Approximate values from a learned model for possibly hypothetical materials (not simulated directly)

Calculations on Hf on N's site in Hf3N4 (space group Fd-3m) (in the growth that favours it most) with ML-r2SCAN with HSE06 band edges (remark: further charges may be stable) yield a ΔHf (EF = E_VBM + Eg/2) of 4.2 eV.
With ML-r²SCAN, we obtain for Zr6VBi2 (space group P-62m) a mean linear CTE at 300 K of 9 ppm/K.
Calculations on Y vacancy in YAsO3 (space group P21/m) (in the growth that favours it most) with ML-r2SCAN+rVV10 with HSE06 band edges (remark: further charges may be stable) yield a ΔHf (EF = E_VBM + Eg/2) of 1.4 eV.
With ML-r2SCAN+rVV10, we obtain for a-Al–O–N (40.8 at.% Al, 55 at.% O and 4.1 at.% N) (remark: a learned potential made the glass) a formation energy per atom (E_form) of -3.1 eV per atom.
With ML-r²SCAN, we obtain for the KRhNp₂S₄(150) surface (space group Cmcm, no. 63) an E_surf of 0.6 J m-2.
Calculations on a two-layer GaO slab with ML-r2SCAN+rVV10 (remark: this method failed a lab check) yield a W_sep of 0.31 J m-2.
With ML-r2SCAN+rVV10, we obtain for CsAgSiTe₃ (space group P2₁/m, no. 11) an E_form of -0.4 eV per atom.
Calculations on La₃ScAs₅ (space group P6₃/mcm, no. 193) with ML-r²SCAN yield a shear modulus of elasticity of 39 GPa.